Estimates, from a fitted model

So the ML-estimated H_V of Co$_2$IrPd$_5$B is 2.0 GPa.
So the ML-estimated H_V of GdAg(SeO4)2 is 3.0 GPa.